Estimated by a model fitted to DFT

At the ML-HSE06 level, the Zr vacancy with the Sr_Zr substitutional defect as its nearest neighbour in baddeleyite (ZrO2) shows a pair binding energy at total charge -4 of 0.74 eV. At the estimated HSE06 level, Lu substituting for La adjacent to substitutional Re on the La site in rhombohedral LaAlO3 shows an energy gain upon Lu_La(0) + Re_La(+4) → Lu_La–Re_La(+4) of 0.11 eV. At the ML-estimated HSE06 level, one Li atom in place of a host Sn atom paired with the B_Sn substitutional defect at nearest-neighbour distance in α-SnO in P4/nmm shows a charge-conserving binding energy for B_Sn(+1) + Li_Sn(-1) → B_Sn–Li_Sn(0) of 0.52 eV. According to surrogate HSE06, tellurium at an oxygen site next to a vacant oxygen site in C-type Sc2O3 has a binding energy (positive if they attract) (Te_O(+2) + v_O(+2) → Te_O–v_O(+4)) of 0.3 eV.